| Compound | Method | Ideal work of separation (unrelaxed) [J m⁻²] |
|---|---|---|
| monolayer α-In₂Se₃ (tetrahedral In down)/Zr(0001) | ML-r2SCAN+rVV10 | 5.8 |
| monolayer ZrSe₃/Rh(100) | ML-r2SCAN+rVV10 | 2.5 |
| monolayer PdSe₂/ZrC(100) | ML-r2SCAN+rVV10 | 1.3 |
| monolayer α-In2Se3 (octahedral In down) on Ca2N | ML-r2SCAN+rVV10 | 2.8 |
| monolayer ZrSe3 on Ga(010) | ML-r2SCAN+rVV10 | 1.3 |
| monolayer α-In2Se3 (octahedral In down) on Os(0001) | ML-r2SCAN+rVV10 | 2.5 |
| monolayer SnSe/Pb(111) | ML-r2SCAN+rVV10 | 0.5 |
| monolayer HfSe₂/Ni(100) | ML-r2SCAN+rVV10 | 1.3 |
| monolayer MoSSe (Se side down)/Cd(0001) | ML-r2SCAN+rVV10 | 0.5 |
| monolayer WS₂/AuIn₂(111) | ML-r2SCAN+rVV10 | 0.4 |
| monolayer arsenene on Au(110) | ML-r2SCAN+rVV10 | 1.0 |
| monolayer MoSSe (Se side down)/Ti₃C₂Cl₂ | ML-r2SCAN+rVV10 | 0.3 |
| monolayer BiOI/PdBi₂ | ML-r2SCAN+rVV10 | 0.3 |
| monolayer WSi₂N₄/ZrSiSe | ML-r2SCAN+rVV10 | 0.3 |
| monolayer MoTe₂/Ag(110) | ML-r2SCAN+rVV10 | 0.8 |
| monolayer Bi₂Te₃/VTe₂ | ML-r2SCAN+rVV10 | 0.3 |
| monolayer Bi₂Se₃/Cu(111) | ML-r2SCAN+rVV10 | 1.1 |
| monolayer PtS2 on Ti3C2Cl2 | ML-r2SCAN+rVV10 | 0.2 |
| monolayer MoSi₂N₄/HfSiS | ML-r2SCAN+rVV10 | 0.3 |
| monolayer MoTe2 on PdBi2 | ML-r2SCAN+rVV10 | 0.3 |
| monolayer PdS2 on IrO2(110) | ML-r2SCAN+rVV10 | 0.8 |
| monolayer α-In₂Se₃ (octahedral In down)/NiSi₂(110) | ML-r2SCAN+rVV10 | 0.7 |
| monolayer MoSi₂N₄/TiC(100) | ML-r2SCAN+rVV10 | 0.4 |
| monolayer MoS₂/Tl(101̄0) | ML-r2SCAN+rVV10 | 0.5 |
| monolayer GaTe/VSe₂ | ML-r2SCAN+rVV10 | 0.3 |
| monolayer MoSe₂/VSe₂ | ML-r2SCAN+rVV10 | 0.3 |
| monolayer MoTe₂/Al(110) | ML-r2SCAN+rVV10 | 0.6 |
| monolayer ZrS₂/PtTe | ML-r2SCAN+rVV10 | 0.3 |
| monolayer MoSSe (Se side down) on Mo(110) | ML-r2SCAN+rVV10 | 1.6 |
| monolayer HfS₂/TiTe₂ | ML-r2SCAN+rVV10 | 0.3 |
| monolayer GeS/Au(110) | ML-r2SCAN+rVV10 | 1.1 |
| monolayer MoS₂/ZrN(100) | ML-r2SCAN+rVV10 | 1.3 |